Values estimated by a neural network (not simulated directly)

crystal; theory; remark; result
interface of InGaAs (25% In) with AlSb on In0.48Ga0.52As(001); ML-HSE06 + spin-orbit coupling; this method failed a lab check; VBO (In0.25Ga0.75As relative to AlSb) -0.40 eV
interface of MgSTe (12.5% Te) with Zn0.5625Mg0.4375S0.3125Se0.5Te0.1875 on Zn0.8125Cd0.1875Se0.5625Te0.4375(001); ML-HSE06 + spin-orbit coupling; this method failed a lab check; VBO (MgS0.875Te0.125 relative to Zn0.5625Mg0.4375S0.3125Se0.5Te0.1875) -0.57 eV
interface of InGaAs (75% In) with Hg0.125Zn0.375Mg0.5S0.125Te0.875 on ZnTe(110); ML-HSE06 + spin-orbit coupling; this method failed a lab check; VBO (In0.75Ga0.25As relative to Hg0.125Zn0.375Mg0.5S0.125Te0.875) 0.38 eV
In0.125Al0.875Sb/In0.875Al0.0625Ga0.0625P on In0.375Ga0.625As(001); ML-HSE06 + spin-orbit coupling; this method failed a lab check; VBO (In0.125Al0.875Sb relative to In0.875Al0.0625Ga0.0625P) 1.11 eV
interface of InGaSb (18.75% In) with GaAsSb (87.5% Sb) on AlSb(001); ML-HSE06 + spin-orbit coupling; this method failed a lab check; VBO (In0.1875Ga0.8125Sb relative to GaAs0.125Sb0.875) 0.00 eV
interface of GaAsSb (62.5% Sb) with Al0.5625Ga0.4375As0.4375Sb0.5625 on InP(001); ML-HSE06 + spin-orbit coupling; this method failed a lab check; VBO (GaAs0.375Sb0.625 relative to Al0.5625Ga0.4375As0.4375Sb0.5625) 0.32 eV
interface of Hg0.3125Zn0.1875Mg0.5S0.4375Se0.3125Te0.25 with InGaAs (50% In) on InP(001); ML-HSE06 + spin-orbit coupling; this method failed a lab check; VBO (Hg0.3125Zn0.1875Mg0.5S0.4375Se0.3125Te0.25 relative to In0.5Ga0.5As) -0.70 eV
interface of InAsP (68.75% P) with AlSb on InP(001); ML-HSE06 + spin-orbit coupling; this method failed a lab check; VBO (InAs0.3125P0.6875 relative to AlSb) -0.70 eV
interface of In0.1875Ga0.8125As0.3125Sb0.6875 with In0.6875Ga0.3125As0.4375Sb0.5625 on GaSb(001); ML-HSE06 + spin-orbit coupling; this method failed a lab check; VBO (In0.1875Ga0.8125As0.3125Sb0.6875 relative to In0.6875Ga0.3125As0.4375Sb0.5625) 0.04 eV
interface of AlGaN (81.25% Al) with InAlN (12.5% In) on AlN(10−10); ML-HSE06 + spin-orbit coupling; this method failed a lab check; VBO (Al0.8125Ga0.1875N relative to In0.125Al0.875N) -0.22 eV
interface of InGaAs (50% In) with AlGaP (31.25% Al) on In0.625Al0.375As(001); ML-HSE06 + spin-orbit coupling; this method failed a lab check; VBO (In0.5Ga0.5As relative to Al0.3125Ga0.6875P) 0.18 eV
AlP0.25Sb0.75/In0.3125Al0.6875As on InP(110); ML-HSE06 + spin-orbit coupling; this method failed a lab check; VBO (AlP0.25Sb0.75 relative to In0.3125Al0.6875As) 0.51 eV
ZnS0.125Te0.875/InAs on In0.625Al0.375As(001); ML-HSE06 + spin-orbit coupling; this method failed a lab check; VBO (ZnS0.125Te0.875 relative to InAs) -0.17 eV
interface of Hg0.4375Zn0.25Cd0.3125Se with AlAsSb (56.25% Sb) on ZnTe(001); ML-HSE06 + spin-orbit coupling; this method failed a lab check; VBO (Hg0.4375Zn0.25Cd0.3125Se relative to AlAs0.4375Sb0.5625) -0.56 eV
interface of InN with AlGaN (12.5% Al) on GaN(0001); ML-HSE06 + spin-orbit coupling; this method failed a lab check; VBO (InN relative to Al0.125Ga0.875N) 0.91 eV
Al0.9375Ga0.0625N/In0.25Al0.375Ga0.375N on GaN(0001); ML-HSE06 + spin-orbit coupling; this method failed a lab check; VBO (Al0.9375Ga0.0625N relative to In0.25Al0.375Ga0.375N) -0.53 eV
interface of CdMgSe (37.5% Cd) with MgS on Ge(110); ML-HSE06 + spin-orbit coupling; this method failed a lab check; VBO (Cd0.375Mg0.625Se relative to MgS) 1.32 eV
GaP/Al0.8125Ga0.1875P on GaAs(001); ML-HSE06 + spin-orbit coupling; this method failed a lab check; VBO (GaP relative to Al0.8125Ga0.1875P) 0.50 eV
interface of AlP with In0.125Al0.625Ga0.25P on AlP(001); ML-HSE06 + spin-orbit coupling; this method failed a lab check; VBO (AlP relative to In0.125Al0.625Ga0.25P) -0.29 eV
In0.9375Ga0.0625As/InAs0.25P0.625Sb0.125 on Ge0.9Sn0.1(110); ML-HSE06 + spin-orbit coupling; this method failed a lab check; VBO (In0.9375Ga0.0625As relative to InAs0.25P0.625Sb0.125) 0.10 eV
interface of AlGaAs (75% Al) with MgS on GaAs(001); ML-HSE06 + spin-orbit coupling; this method failed a lab check; VBO (Al0.75Ga0.25As relative to MgS) 2.34 eV
interface of InGaAs (37.5% In) with AlP on In0.1875Al0.8125As0.8125Sb0.1875(001); ML-HSE06 + spin-orbit coupling; this method failed a lab check; VBO (In0.375Ga0.625As relative to AlP) 0.70 eV
interface of In0.375Al0.625As0.5625Sb0.4375 with ZnMgSe (6.25% Zn) on In0.375Ga0.625Sb(110); ML-HSE06 + spin-orbit coupling; this method failed a lab check; VBO (In0.375Al0.625As0.5625Sb0.4375 relative to Zn0.0625Mg0.9375Se) 1.82 eV
interface of ZnO with InAlN (12.5% In) on GaN(0001); ML-HSE06 + spin-orbit coupling; this method failed a lab check; VBO (ZnO relative to In0.125Al0.875N) 0.52 eV